Surrogate-model predictions

Cmcm FeAl6(100) on P63/mmc Cr2AlC(10-10) by ML-predicted r2SCAN+rVV10 -> work of separation 2.13 J/m²
cubic Na2S(110) with a bcc Li(100) overlayer by ML-predicted r2SCAN+rVV10 (remark: this method failed a lab check: work of separation) -> work of separation 0.59 J/m²